# Values estimated by a neural network for known or invented materials

With ML-r²SCAN+rVV10, we obtain for (TiO2)0.842(Ta2O5)0.053(HfO2)0.105 glass (remark: a learned potential made the glass) a Young modulus of 123 GPa.